Estimates from a network trained on simulations for real and hypothetical materials (not first-principles results).

Task: estimate the ML-r2SCAN result for La₄CoSn₆Ir₈Pt (P4/n).
Answer: daylight through a 10 nm film 27.7 %

Task: estimate the ML-r2SCAN result for Pd8Ga2Sn (C2/m).
Answer: daylight through a 10 nm film 29.4 %

Q: What does ML-r2SCAN give for BaAl₆AgIr₄ (R3m)?
A: The daylight through a 10 nm film is 30.5 %.

Task: estimate the ML-r2SCAN result for Ta₂VGa₂ (P4/mbm).
Answer: daylight through a 10 nm film 24.3 %

Q: What does ML-r2SCAN+rVV10 give for Sc4BiTe2P (P4/m)?
A: The daylight through a 10 nm film is 39.8 %.

Task: estimate the ML-r2SCAN result for SrTi₅AlIn₃ (P1).
Answer: daylight through a 10 nm film 24.4 %

Q: What does ML-r2SCAN give for SrZn₃Al₄ (P4/mmm)?
A: The daylight through a 10 nm film is 15.2 %.

Q: What does ML-r2SCAN give for La₁₅Pt (P-6m2)?
A: The daylight through a 10 nm film is 20.2 %.

Task: estimate the ML-r2SCAN result for ScHfPd₂ (Fm-3m).
Answer: daylight through a 10 nm film 59.1 %

Task: estimate the ML-r2SCAN+rVV10 result for BaInN (Pnma).
Answer: daylight through a 10 nm film 42.8 %

Q: What does ML-r2SCAN give for YGa5In (P4/mmm)?
A: The daylight through a 10 nm film is 14.3 %.

Q: What does ML-r2SCAN give for NbCo₂Fe (P4/mmm)?
A: The daylight through a 10 nm film is 9.3 %.

Task: estimate the ML-r2SCAN result for Ba8Nb24Sn8Sb3 (P4/mmm).
Answer: daylight through a 10 nm film 25.9 %

Q: What does ML-r2SCAN give for Hf2Co2Sn (P4/mbm)?
A: The daylight through a 10 nm film is 18.9 %.

Task: estimate the ML-r2SCAN result for Sc2Ga3BPt11 (Pm).
Answer: daylight through a 10 nm film 17.1 %

Q: What does ML-r2SCAN give for Ca₂Nb (Pnma)?
A: The daylight through a 10 nm film is 34.1 %.

Q: What does ML-r2SCAN give for Ca₃Au₂Zn₄ (C2/m)?
A: The daylight through a 10 nm film is 37.1 %.

Task: estimate the ML-r2SCAN result for La₂IrPt₃Sb₄ (P-4m2).
Answer: daylight through a 10 nm film 26.8 %

Q: What does ML-r2SCAN+rVV10 give for RaBaAs (R3m)?
A: The daylight through a 10 nm film is 54.7 %.

Task: estimate the ML-r2SCAN result for La₉Mg₃Co₂ (P-3m1).
Answer: daylight through a 10 nm film 30.3 %

Task: estimate the ML-r2SCAN result for Al₄PdAg (P4/mmm).
Answer: daylight through a 10 nm film 20.8 %

Task: estimate the ML-r2SCAN result for Y3Mg3PdFeZn (P-6).
Answer: daylight through a 10 nm film 26.6 %

Q: What does ML-r2SCAN give for Sr2Pd2Ge (Fdd2)?
A: The daylight through a 10 nm film is 35.1 %.

Q: What does ML-r2SCAN give for Mn₄Zn (I4/m)?
A: The daylight through a 10 nm film is 29.3 %.

Q: What does ML-r2SCAN give for LaRh₂As₂ (I4/mmm)?
A: The daylight through a 10 nm film is 30.0 %.

Task: estimate the ML-r2SCAN result for Ba₃Ti₇Cu₃Bi₇ (Imm2).
Answer: daylight through a 10 nm film 28.8 %

Q: What does ML-r2SCAN give for Ti₂Al₂BPd₉Au₂ (P4/mmm)?
A: The daylight through a 10 nm film is 17.7 %.

Q: What does ML-r2SCAN give for Ir₄Al (P2₁3)?
A: The daylight through a 10 nm film is 11.3 %.

Q: What does ML-r2SCAN give for TiTa₂W₃ (P4/mmm)?
A: The daylight through a 10 nm film is 27.6 %.

Task: estimate the ML-r2SCAN result for MgAu₅Sn (P4/mmm).
Answer: daylight through a 10 nm film 31.6 %

Q: What does ML-r2SCAN give for CaMg₄NbGa₂Sn (P4₂/mnm)?
A: The daylight through a 10 nm film is 23.1 %.

Task: estimate the ML-r2SCAN+rVV10 result for Y₁₈Cr₃In₂₂Te₉Se₂ (P4/mmm).
Answer: daylight through a 10 nm film 28.1 %